Provenance: each value below was estimated by a machine-learned model emulating the named method, and none was calculated or measured. Some random noise has been added.

If you need the binding energy (cost of moving the two defects far apart, all species neutral) for the B_i defect adjacent to substitutional Bi on the Ge site in SiGe, ordered as zinc blende (the real alloy is random), ML-HSE06 gives 0.78 eV.
In ML-HSE06, the interstitial binding energy (relative to the existing neutral cluster and a distant neutral interstitial, positive if bound) associated with germanium containing an interstitial Nb atom attached to a vacancy whose nearest neighbours include four Mg is 2.2 eV.
This section concerns a single In atom replacing Si paired with substitutional S on the Si site at nearest-neighbour distance in silicon, whose defect-pair binding energy (all species neutral, positive for attraction) in ML-HSE06 is 2.15 eV.
The ML-HSE06 result for the pair binding energy of the Cr_Si substitutional defect adjacent to one As atom in place of a host Si atom in SiGe (remark: all defects neutral) is 1.8 eV.
ML-HSE06 puts the total vacancy-dopant binding energy for a dopant-vacancy complex of composition C3V in Ge (Fd-3m) (remark: all defects neutral) at 0.2 eV.
Method: ML-HSE06; property: binding energy (energy released when two neutral defects form a neutral pair); structure: a complex of a single N atom replacing Ge and one Ta atom in place of a host Ge atom at nearest-neighbour separation in SiGe; value: 1.3 eV.
When a defect pair in SiGe, ordered as zinc blende (the real alloy is random) with an interstitial Li atom next to Zr at a site normally held by Ge (remark: all defects neutral) is treated with ML-HSE06, the pairwise binding energy is 1.2 eV.
For a system consisting of a single W interstitial held at a complex of one vacancy and two Te on adjoining lattice sites in Ge (remark: all defects neutral), the ML-HSE06 stepwise interstitial binding energy is about 1.9 eV.
Within the ML-HSE06 approximation, the binding energy of the added interstitial for the P3V cluster in Ge (Fd-3m) with one B atom in an interstitial position attached (remark: all defects neutral) takes the value about 3.7 eV.
In this work, the pairing energy (isolated neutral defects minus neutral pair, positive if bound) for Cr on the Ge sublattice and substitutional Sn on the Si site on neighbouring sites in SiGe, ordered as zinc blende (the real alloy is random) at the ML-HSE06 level is about 0.6 eV.
The ML-HSE06 number for the total binding energy (fully separated minus clustered, neutral charge states throughout) of a cluster of one C and two Be substituted next to a vacancy in silicon is about 3.5 eV.
ML-HSE06 puts the pair binding energy (neutral charge states, negative if unbound) for a pair of adjacent defects in SiGe (F-43m) comprising the Ag_Ge substitutional defect and a single C atom replacing Ge at about 0.3 eV.
Evaluating the pair binding energy (neutral charge states, negative if unbound) for Al at an interstitial site directly beside the Li_i defect in Si with ML-HSE06 gives 0.6 eV.
Next is one Mo atom in an interstitial position in the first coordination shell of interstitial Ni in silicon, where ML-HSE06 puts the neutral-pair binding energy (positive when the pair is more stable than its separate neutral parts) at about 0.9 eV.
ML-HSE06 predicts the pair dissociation energy (energy needed to split the neutral pair into isolated neutral defects) for substitutional S on the Ge site as a nearest neighbour of substitutional S on the Ge site in Ge (Fd-3m) to be 2.06 eV.
We report the ML-HSE06 interstitial trapping energy for Ru at an interstitial site held at a single Al4V defect in silicon (remark: all defects neutral) as about 2.5 eV.
